Sr2CrTcO6 (space group I-4m2, No. 119), neutral technetium monovacancy (VTc), Tc-rich regime; ML-r²SCAN+U; defect formation energy: 4.09 eV
ZrOs2 on AlN(10-10); ML-r²SCAN with HSE06 band edges (remark: this method failed a lab check); Schottky barrier to the conduction band: 2.73 eV